single-layer MoSi2N4/NbN(100) interface by ML-r2SCAN+rVV10 → energy per unit area to separate the interface into unrelaxed slabs 0.7 J/m^2
single-layer MoS2/Bi(01-12) interface by ML-r2SCAN+rVV10 → energy per unit area to separate the interface into unrelaxed slabs 0.4 J/m^2
single-layer ZrSe2/NbS2 interface by ML-r2SCAN+rVV10 → energy per unit area to separate the interface into unrelaxed slabs 0.3 J/m^2
monolayer PbI2 on NbS2 by ML-r2SCAN+rVV10 → energy per unit area to separate the interface into unrelaxed slabs 0.2 J/m^2